formula; space group; system; functional; remark; result
SrCaSn(101) covered by TaP(001), lattice match 2; -; -; ML-r2SCAN+rVV10 with HSE06 band edges; this method failed a lab check; n-type Schottky barrier 0.13 eV
cubic TiPtCuLa; F-43m, #216; -; ML-r2SCAN; -; predicted energy gap 0.00 eV
Ni(100) contact to monolayer PdS2; -; -; ML-r2SCAN+rVV10; -; work of adhesion W_adh for rigid separation 2.70 J/m^2
CoSn2/4H-SiC(000-1) stack; -; -; ML-r2SCAN; -; specific interface energy γi 1.33 J/m^2
Ca2MnS7; P21/m; -; ML-r2SCAN; -; ion-clamped dielectric constant 7.33
amorphous Ge–Te–S (12 at.% Ge, 25 at.% Te and 63 at.% S); -; -; ML-r2SCAN+D3; a learned potential made the glass; form. energy -0.02 eV/atom
Lu3W on amorphous ZrO2; -; -; ML-r2SCAN; "a learned potential made the glass; this method failed a lab check"; effective work function 3.56 eV
amorphous Si46Ta42Mg12 oxide; -; -; an ML model of a learned potential; -; density 4.51 g/cm3
RuB2(210) covered by Fe(110); -; -; ML-r2SCAN+rVV10; this method failed a lab check; interface separation energy 4.14 J/m^2
tetragonal CsMnTe2; I-4m2, #119; -; ML-r2SCAN+rVV10; -; modulus of rigidity 9.3 GPa
PdAl4Si; R-3m; -; ML-r2SCAN; -; bulk modulus B0 102 GPa
orthorhombic Co2MgGeS4; Pmn2_1, #31; substitutional hafnium impurity at the magnesium site (Hf_Mg); ML-HSE06; further charges may be stable; trap level Et − Ev (0/1+) 1.47 eV
triclinic NiTa2O6 (10-1) surface; P-1, #2; from the bulk band edges; ML-HSE06; -; ionization energy 8.07 eV
BaSnF6(01-12) on top of cubic CsPbBr3(100); -; -; ML-r2SCAN+rVV10 with HSE06 band edges; -; ΔEv (BaSnF6 relative to CsPbBr3) -5.79 eV
α-FeSi2/AlGaN2(10-10) stack; -; -; ML-r2SCAN; -; specific interface energy γi 1.85 J/m^2
orthorhombic YNb7V6Ge7; Amm2, #38; neutral vanadium monovacancy (v_V), V-rich; ML-r2SCAN; -; E_form 1.60 eV
NaF(100) on top of ZnSiN2(010); -; -; ML-r2SCAN+rVV10 with HSE06 band edges; -; ΔEv (NaF relative to ZnSiN2) -4.00 eV
cubic Mg3BiN; Pm-3m, #221; -; ML-r2SCAN; -; ion-clamped dielectric constant 11.9
PbTi0.25Ge0.75O3/BaTiO3 on Ba0.5Pb0.5TiO3(001); -; -; an ML model of a dielectric-dependent hybrid + spin-orbit coupling; this method failed a lab check; ΔEc (BaTiO3 relative to PbTi0.25Ge0.75O3) -0.06 eV
triclinic C10H12MgN4O4; P-1, #2; -; ML-r2SCAN+rVV10; without LO-TO splitting; highest optical phonon frequency at Γ 3450 1/cm
triclinic Rb6OI3; P1, #1; -; ML-r2SCAN+rVV10; -; formation enthalpy -1.35 eV/atom
amorphous Si51Bi43Pd6 oxide; -; -; ML-r2SCAN+rVV10; a learned potential made the glass; density 5.61 g/cm3
trigonal Rb3Ti8O8N4 (0001) surface; P-3m1, #164; -; ML-r2SCAN; -; electron work function 2.31 eV
trigonal RbNaPb2As2; P3m1, #156; -; ML-r2SCAN+rVV10; -; predicted energy gap 0.42 eV